A fitted model's guesses:

Calculations on CsKCa2P2 (space group P4mm) with ML-r2SCAN+rVV10 shifted to the HSE06 gap yield a refractive index at 589 nm (across c) of 2.6.
With ML-r2SCAN+rVV10 shifted to the HSE06 gap, we obtain for Sr₂TeI₂ (space group R-3m, #166) a refractive index at 589 nm (across c) of 2.1.